ML-DFT-HSE06 gives Cs5AsS4Cl2 (space group Amm2) an electronic part of the relative permittivity (εel) of 2.84. ML-DFT-HSE06 gives rhombohedral Cd4ZnTe5 (space group R3m) an electronic part of the relative permittivity (εel) of 7.11.